Output of a DFT surrogate for known or invented materials

crystal; method; remark; gate electrode EWF [eV]
Ti3Rh on amorphous SiO2; ML-r2SCAN meta-GGA; "a learned potential made the glass; this method failed a lab check"; 3.78
Re₃In deposited on Al₂O₃, with 2 O/nm² at the interface; ML-r2SCAN meta-GGA; "a learned potential made the glass; this method failed a lab check"; 4.61
crystalline WTiC₂ deposited on SiO₂; ML-r2SCAN meta-GGA; "a learned potential made the glass; this method failed a lab check"; 4.10
largely disordered AgRe on amorphous ZrO2; ML-r2SCAN meta-GGA; "a learned potential made the glass; this method failed a lab check"; 4.01
V3Sn on amorphous SiO2; ML-r2SCAN meta-GGA; "a learned potential made the glass; this method failed a lab check"; 4.28
FeMg on amorphous HfO2 with 4.5 O/nm² between them; ML-r2SCAN meta-GGA; "a learned potential made the glass; this method failed a lab check"; 3.51
Pb₃Ir deposited on HfO₂, with 7 O/nm² at the interface; ML-r2SCAN meta-GGA; "a learned potential made the glass; this method failed a lab check"; 4.84
largely disordered Al₃Ru deposited on ZrO₂, with 2 O/nm² at the interface; ML-r2SCAN meta-GGA; "a learned potential made the glass; this method failed a lab check"; 3.60